Predictions of a model fitted to DFT.

compound, space group, case, theory, remark, result
Sc3MnCu2S6, No. 2, -, ML-r²SCAN+rVV10, -, effective hole mass 1.40 m0
amorphous Ni73Zr15Al12 oxide, -, -, ML-r²SCAN+rVV10, a learned potential made the glass, energy of formation ΔEf -2.21 eV/atom
"In0.6875Al0.3125As0.8125P0.1875/GaAsSb (Sb content 81.25%) interface, pseudomorphic on InP(001)", -, -, ML-HSE06+SOC, this method failed a lab check, valence band lineup (In0.6875Al0.3125As0.8125P0.1875 measured from GaAs0.1875Sb0.8125) -0.90 eV
Zr4O5N2, No. 8, (11-2) facet, ML-r²SCAN+rVV10, -, surface formation energy 1.32 J m⁻²